Neural-network predictions for possibly hypothetical materials:

Calculations on a (100) slab of NdPS (P2_13) with ML-r2SCAN yield a r²SCAN ΔE_ads(C) of 4.14 eV.
With ML-RPBE, we obtain for the (11-21) surface of ZnPtPb (P-62m) an energy of adsorption of CH3 (GGA-RPBE) of 1.10 eV.